| crystal | symmetry | case | method | formation energy [eV] |
|---|---|---|---|---|
| ZnPt3Y2Si4 | Fm-3m | neutral yttrium vacancy (VY), in the yttrium-rich limit | ML-r²SCAN | 4.22 |